Neither calculated nor measured, every value below is a machine-learned model's estimate of what the named method would find. Some random noise has been added.

With ML-r2SCAN, the relaxed work of separation (cost per unit area of detaching the film, with the impurity on the more favourable face) for an overlayer of Pd(001) on rutile-type RuO2(110) with 12.2 Cl atoms per square nanometre at the buried interface (remark: not checked against measurements) is about 1.1 J/m².
[ML-r2SCAN] The interfacial work of separation (both surfaces relaxed, impurity retained by the one that binds it more strongly) for a film of Rh(001) on CaF2(111) (fluorite structure) with 8.9e14 S atoms per square centimetre at the interface (remark: not checked against measurements) is 0.1 J/m2.
For the Ni(001)-on-rock salt-type VC(001) interface carrying a sheet density of 1.3e15 C atoms per cm² (remark: not checked against measurements), the ML-r2SCAN relaxed adhesion energy (work per area to split the interface, minimized over which surface keeps the impurity) is 1.67 J/m2.
For the Pt3Sn(111)/O-ended PdCoO2(0001) (delafossite structure) interface after the addition of 5.6 atoms/nm² of Zr (remark: not checked against measurements), we find the ML-r2SCAN separation energy per unit area (after relaxation, impurity kept on the side that minimizes the energy) to be 2.3 J/m2.
Within ML-r2SCAN+rVV10, the relaxed work of separation for an overlayer of Y(0001) on MoB(112) (α-MoB structure) with H at an areal density of 7.8 nm^-2 at the buried interface (remark: this method has passed no lab check, and failed one on pairs that react) comes to 3.3 J/m2.
Q: What is the ML-r2SCAN work of adhesion (energy per area to part the interface into relaxed surfaces, leaving the impurity where the energy is lower) for Sn(100) on ZnAl2O4(001) (spinel structure) with 9.2 atoms of Mn per square nanometre trapped beneath the film (remark: not checked against measurements)? A: 0.9 J/m2.
The entry for CuAu(101)/TaSi2(11-21) (C40 structure) with Mn at 1/2 monolayer coverage between film and substrate (remark: this method has passed no lab check, and failed one on pairs that react) records the ML-r2SCAN+rVV10 interfacial work of separation (both surfaces relaxed, impurity retained by the one that binds it more strongly) as 3.05 J/m².
Based on ML-r2SCAN, the work of adhesion (energy per area to part the interface into relaxed surfaces, leaving the impurity where the energy is lower) for Pt3Sn(111) bonded to Pd-ended PdCoO2(0001) (delafossite structure) with Cr at a dose of 1.0e15 cm^-2 in between (remark: not checked against measurements) is estimated at about 3.77 J/m2.
Turning to an overlayer of Ir(001) on RuB2(110) (ruthenium diboride structure) with Cl at 0.92 monolayer coverage at the buried interface (remark: not checked against measurements), the ML-r2SCAN relaxed adhesion energy (work per area to split the interface, minimized over which surface keeps the impurity) amounts to about 1.08 J/m2.
For the work of separation (relaxed, with the impurity staying on whichever surface gives the lower energy) for ZnO(10-10) (wurtzite structure) covered first with N at 0.43 monolayer coverage and then with W(110) (remark: not checked against measurements), the ML-r2SCAN value is about 0.92 J/m².
The entry for the interface between Cu(111) and calcium hexaboride-type YB6(111) containing F at a coverage of 0.44 ML (remark: this method has passed no lab check, and failed one on pairs that react) records the ML-r2SCAN+rVV10 relaxed adhesion energy (work per area to split the interface, minimized over which surface keeps the impurity) as about 0.67 J/m².
We report the ML-r2SCAN interfacial work of separation for Nb(110) on CrB-type NbB(111) with C at a coverage of 0.19 ML between them (remark: not checked against measurements) as about 4.3 J/m².
Method: ML-r2SCAN; property: relaxed interfacial work of separation; structure: Nb2O5(111) (B-type pentoxide structure) coated with Nb(110), with N at 1/2 monolayer coverage at the boundary (remark: not checked against measurements); value: about 0.9 J/m².
